Values estimated by a neural network:

formula  symmetry  theory  Debye temperature [K]
MnIn9Co8Sb2W  P4/mmm  ML-r²SCAN  281